compound  symmetry  case  functional  remark  result
stannite-type Cu2CdSnTe4  -  I(Te), optimal growth conditions for forming the defect  ML-r2SCAN+rVV10 with HSE06 band edges  further charges may be stable  ΔHf (EF = E_VBM + Eg/2) 0.96 eV
(0001) OSi12As6 surface  R-3, no. 148  -  ML-DFT-r2SCAN  -  ionisation energy 5.17 eV
ZrCoC glass (atomic ratio Zr:Co:C = 34:23:43)  -  -  ML-DFT-r2SCAN  a learned potential made the glass  energy of formation from the elements -0.25 eV per atom
Ga  P6_3/mmc, no. 194  dilute solid solution of germanium  ML-DFT-r2SCAN  -  heat of solution with respect to the pure elemental solute 0.55 eV
monolayer Sb2Te3 on Ru(0001)  -  -  ML-r2SCAN+rVV10  -  unrelaxed work of separation W_sep 1.99 J/m2
(02-1) C16H18ClNO2S surface  P-1, no. 2  from the bulk band edges  ML-DFT-HSE06  -  ionisation energy 6.10 eV
(001) SnTe surface  P2_12_12, no. 18  from the bulk band edges  ML-r2SCAN+rVV10  -  ionisation energy 4.49 eV
Si22.2Al12.6B3.4O48.1N13.6 glass  -  -  ML-r2SCAN+rVV10  a learned potential made the glass  mass density 2.62 g/cm3